Values estimated by a neural network for materials that may not exist:

ML-r²SCAN with HSE06 band edges gives N_O in MoO12Sb4 [I4/mmm, #139] (remark: further charges may be stable) a (+1/0) CTL above the VBM of 0.4 eV.
ML-DFT-HSE06 gives Sr_Ag in AgAlO2 [R-3m, #166] (remark: further charges may be stable) a (+1/0) CTL above the VBM of 2.7 eV.
ML-r²SCAN+rVV10 with HSE06 band edges gives La_Hg in ordered Mg0.5Hg0.5SnAs2 [I-4, #82] (remark: further charges may be stable) a (+1/0) CTL above the VBM of 0.4 eV.
ML-DFT-HSE06 gives Dy_Ca in Bi3Ca5F [I4/mcm, #140] (remark: further charges may be stable; 4f levels left out) a (+1/0) CTL above the VBM of 0.4 eV.
ML-DD-RSH-CAM gives S on F's site in NH4CsF2 [Pnma] (remark: further charges may be stable) a (+1/0) CTL above the VBM of 5.6 eV.
ML-r²SCAN with HSE06 band edges predicts that Rh_Sc in CaO6Sc2Ti [R3, #146] (remark: further charges may be stable) has a (+1/0) CTL above the VBM of 2.0 eV.
ML-r²SCAN with HSE06 band edges predicts that N_O in Ga2O6Sr3 [I4/mmm, #139] (remark: further charges may be stable) has a (+1/0) CTL above the VBM of 0.5 eV.
ML-DD-RSH-CAM gives interstitial Ge in SrGe2O5 [Cmmm] (remark: further charges may be stable) a (+1/0) CTL above the VBM of 5.0 eV.
ML-r²SCAN+rVV10 with HSE06 band edges gives Co on Al's site in Be3AlGaSb2P6 [R3m] (remark: further charges may be stable) a (+1/0) CTL above the VBM of 0.0 eV.
ML-DFT-HSE06 gives interstitial Cu in HgZn2S3 [Cc] (remark: further charges may be stable) a (+1/0) CTL above the VBM of 2.1 eV.
ML-r²SCAN with HSE06 band edges predicts that F_O in O3Y2 [C2/m, #12] (remark: further charges may be stable) has a (+1/0) CTL above the VBM of 5.3 eV.
ML-DD-RSH-CAM predicts that F_Cl in Cl2F4Rb2Zr [C2/m, #12] (remark: further charges may be stable) has a (+1/0) CTL above the VBM of 3.0 eV.
ML-DFT-HSE06 gives La on Sr's site in Sr4Sb2O [I4mm] (remark: further charges may be stable) a (+1/0) CTL above the VBM of 1.6 eV.
ML-r²SCAN with HSE06 band edges gives Vac_N in Ca2MgN2 [I4/mmm, #139] (remark: further charges may be stable) a (+1/0) CTL above the VBM of 1.5 eV.
ML-r²SCAN with HSE06 band edges gives Sc on V's site in V2GaBiO8 [P21] (remark: further charges may be stable) a (+1/0) CTL above the VBM of 1.1 eV.
ML-r²SCAN with HSE06 band edges predicts that Ru_Zr in ordered Zr0.75Ti0.25O2 [I-42m, #121] (remark: further charges may be stable) has a (+1/0) CTL above the VBM of 2.2 eV.
ML-DFT-HSE06 gives Cl_O in BrOPr [P4/nmm, #129] (remark: further charges may be stable; 4f levels left out) a (+1/0) CTL above the VBM of 5.3 eV.
ML-DFT-HSE06 predicts that Sn_Ca in CaS3Sn [R3c, #161] (remark: further charges may be stable) has a (+1/0) CTL above the VBM of 1.4 eV.
ML-r²SCAN+rVV10 with HSE06 band edges gives interstitial Sr in Sr3BiPH4C3N4 [P-1] (remark: further charges may be stable) a (+1/0) CTL above the VBM of 1.9 eV.
ML-r²SCAN+rVV10 with HSE06 band edges gives Y_Au in AuLaSSe2Sr [Cmcm, #63] (remark: further charges may be stable) a (+1/0) CTL above the VBM of 1.9 eV.
ML-r²SCAN+rVV10 with HSE06 band edges predicts that Nb on Zr's site in ZrSnS3 [Pnma] (remark: further charges may be stable) has a (+1/0) CTL above the VBM of 0.8 eV.
ML-DFT-HSE06 gives H_i in Si [P63/mmc, #194] (remark: further charges may be stable) a (+1/0) CTL above the VBM of 0.5 eV.
ML-r²SCAN with HSE06 band edges predicts that Vac_Cl in BCl2Mg2O3Rb [R32, #155] (remark: further charges may be stable) has a (+1/0) CTL above the VBM of 4.8 eV.